Surrogate-model predictions

We ran ML-r²SCAN+rVV10 on Cmcm YGe3(010) on P4/nmm TaMoN(001) and found that its W<sub>sep</sub> is 1.8 J/m2.